The (105) surface of Y4ZrGe8Mo3 (I4/mmm) was studied in ML-RPBE, where its Ead of H using RPBE equals -0.70 eV.
Within ML-DFT-r2SCAN, the (101) facet of Mg-Pd-Pt-Au compound MgPdPtAu (Pmmm) is found to have an E_vac − EF of 4.62 eV.
the Mn-Cu-Al compound Mn3CuAl4 (P4/mmm) was studied in ML-DFT-r2SCAN, where its bulk modulus B0 equals 105 GPa.
monolayer PtSe2 on TiN(100) was studied in ML-r2SCAN+rVV10 with HSE06 band edges (remark: this method failed a lab check), where its ΦBn equals 0.49 eV.
Within ML-r2SCAN with HSE06 band edges, Mg2Cu on c-BN(001) (remark: this method failed a lab check) is found to have a ΦBn of 2.98 eV.
Within ML-r2SCAN+rVV10 with HSE06 band edges, a cubic K2Se(110)/cubic AlAs(110) stack, coincidence cell 2 is found to have a VBO (K2Se relative to AlAs) of -1.24 eV.
the In0.375Al0.25Ga0.375As/In0.625Al0.375As0.8125P0.1875 heterojunction, (001) orientation, at the in-plane lattice constant of GaSb was studied in ML-HSE06 + SOC (remark: this method failed a lab check), where its VBO (In0.375Al0.25Ga0.375As relative to In0.625Al0.375As0.8125P0.1875) equals 0.19 eV.
P on the S site (P_S) in MgCu2SiSeS3 (Cm) was studied in ML-DFT-HSE06 (remark: further charges may be stable), where its (0/-) level relative to the valence band maximum equals 0.88 eV.